Properties predicted by machine learning for materials that may not exist:

ML-r2SCAN gives Na2CdSiS4 (No. 31) (at 300 K) a median free path (heat carriers) of 37 nm.
ML-r2SCAN gives CaLaO2(OH) (No. 14) (at 300 K) a median free path (heat carriers) of 20.0 nm.